Estimates, from a fitted model

# ML-estimated band gap [eV]; ML-estimated Young's modulus [GPa]
Tb₃Si₂S₈Cl is 2.93 72
NaBi₃S₅ is 0.92 48.4
EuAg2SnSe4 (space group Ama2) is 1.60 38.8
BaLa₂Ir₅O₁₄ is 0.27 156
Ba₃SrSb₆Se₁₃ is 1.17 39.8
Sn₂SbSe₁.₈₈S₀.₁₂I₃ is 1.49 24.6
HClO is 3.95 12.3
CsSn₀.₉₇Ge₀.₀₃Br₃ is 1.80 22.6
MnTe1.8Sb0.2O5 is 2.95 58
ZnIn₂Se₀.₆₈Te₃.₃₂ is 1.47 44.5
Li₂TiSeO₆ is 3.62 149
SrTlP₃S₆ is 2.50 33.1
Si₀.₁₃Te₀.₂Ba₀.₈₇Se₀.₈ is 2.38 52
Rb₂Sn(PS₃)₂ is 2.67 23.0
Ca₃Si₀.₁₆Ge₀.₈₄O is 0.82 107
Sr₄Ca₂MgW₃O₁₆ is 3.73 170